Machine-learned estimates follow: all values approximate what the named method would give, and none is a calculation or measurement. Some random noise has been added.

Estimated pair binding energy (> 0 is attractive) for neutral pair from neutral constituents for a H_{i}-Sc_{Si} pair in zinc-blende SiGe (ordered alloy) (ML-HSE06): 1.81 eV.
For Au on Ge's site next to interstitial Zr in diamond-cubic Ge (Fd-3m), we find the ML-HSE06 binding energy E_b for neutral defects (energy cost of separating the pair) to be 1.6 eV.
For the pair binding energy for neutral pair from neutral constituents (> 0 is attractive) of Ga on Ge's site next to interstitial S in zinc-blende SiGe (F-43m, an ordered alloy), ML-HSE06 yields about 0.5 eV.
Density functional theory with ML-HSE06 puts the E_b (positive if bound) for neutral pair from neutral constituents for C_Ge-Fe_Ge in zinc-blende SiGe (F-43m, an ordered alloy) at 0.11 eV.
In the case of Ni on Ge's site next to interstitial Al in diamond-cubic Ge (Fd-3m), the Eb (energy released on pairing) for neutral pair from neutral constituents from ML-HSE06 is 2.82 eV.
The ML-HSE06 result for the interstitial binding energy (relative to the existing neutral cluster and a distant neutral interstitial, positive if bound) of interstitial O bound to a vacant site bordered by three As in substitutional positions in germanium is 0.6 eV.
Within ML-HSE06, the E_b for neutral defects (> 0 is attractive) for a substitutional tin atom next to a substitutional hafnium atom (Sn(Si)–Hf(Si)) in Si comes to 0.49 eV.
